Machine-learning estimates, not calculations

Calculations on As on O's site next to interstitial Cu in alpha-Al2O3 (R-3c) with ML-HSE06 (remark: shallow levels aren't counted) yield a donor ionization energy (0/+) of 4.63 eV. Calculations on a copper–chlorine defect pair (Cu_i–Cl_i) in 4H-SiC with ML-estimated HSE06 (remark: shallow levels aren't counted) yield a trap depth E_c − E_t (0/2+) of 1.28 eV.